Approximate values from a learned model for known or invented materials.

1. La₀.₆P₀.₄O₁.₁₆N₀.₅ on Ge₇Sn: ML-r2SCAN with hybrid band edges (remark: a learned potential made the glass; this method failed a lab check) conduction-band offset ΔE_c (La₀.₆P₀.₄O₁.₁₆N₀.₅ relative to Ge₇Sn) 3.25 eV
2. AgFeO₆Si₂ in C2/c: ML-HSE06 high-frequency dielectric constant 3.57